LaCu2Zn4 (I4/mmm) by ML-DFT (r2SCAN) -> ratio of absorption cross-section to particle volume for a small sphere suspended in water at wavelengths of 400 to 700 nm 13 μm²/μm³
LaRh3Sn2 (P6/mmm) by ML-DFT (r2SCAN) -> plasmonic quality factor −ε_1/ε_2 at 633 nm 0.3
SrPbU2O8 (R-3m) by ML-r2SCAN shifted to the HSE06 gap -> direct absorption onset at α = 1 μm⁻¹ 3.4 eV
Zr2TaPd3 (Immm) by ML-DFT (r2SCAN) -> position of the reflectivity dip 411 nm
Li2Ba2HfO5 (C2/m) by ML-r2SCAN shifted to the HSE06 gap -> direct absorption onset at α = 10 μm⁻¹ 5.9 eV
MnRuIrSi (F-43m) by ML-DFT (r2SCAN) -> zero-point vibrational energy 40 meV per atom
Sb2O5 (P4_12_12), 300 K by ML-DFT (r2SCAN) -> phonon frequency at which cumulative κ_lat reaches 90% of the total 166 cm^-1
Nb2MnIr (P4/mmm) by ML-DFT (r2SCAN) -> elastic constant C66 76 GPa